Properties predicted by machine learning (not simulated directly)

ML-r2SCAN, without spin-orbit coupling, averaged at 300 K, over all directions run on O6 Ti2 Zr1 (No. 162) finished: average hole effective mass = 1.64 mₑ
ML-r2SCAN run on Ge6 H3 La2 N11 (No. 143), (0001) surface finished: ionisation energy = 4.40 eV
ML-r2SCAN run on a-HfO2–PbO–TiO2 (60 mol% HfO2, 27 mol% PbO, 13 mol% TiO2) (remark: a learned potential made the glass) finished: DC dielectric constant = 21.2
ML-r2SCAN+rVV10 run on cubic CaF2(110) deposited on cubic Cu3VSe4(100) (remark: this method failed a lab check) finished: ideal work of separation (W_sep) = 0.58 J m⁻²
ML-HSE06 run on ordered Hf0.125Ti0.875P2O7 (No. 148) finished: predicted band gap Eg = 4.40 eV
ML-PBEsol run on Ti2VCr8Ga3 (Fm-3m) finished: bulk modulus B = 202 GPa
ML-r2SCAN run on a-In14Sb37Se49 (at.%) (remark: a learned potential made the glass) finished: DC dielectric constant = 32.8
ML-r2SCAN run on Hf1 Nb1 Si1 (No. 129) finished: ρ(300 K) = 16.8 micro-ohm cm